* In2Zn2C(01-12) slab (R-3m, no. 166): ML-r2SCAN+rVV10 vacuum work function 4.1 eV
* Al12Ni7(001) slab (P-1, no. 2): ML-r²SCAN vacuum work function 4.5 eV
* non-crystalline W0.54P0.26Ga0.2O2.57: ML-r2SCAN+rVV10 (remark: a learned potential made the glass) Young's modulus of elasticity 39 GPa
* Ba2NbNi4Te6 (P6/mmm): ML-r²SCAN plasma frequency ω_p 1.7 eV